Crystal, Functional, Electron barrier [eV]
Rh(001) on LaOBr(001) (matlockite structure), ML-r2SCAN+rVV10 with HSE06 band edges, 1.69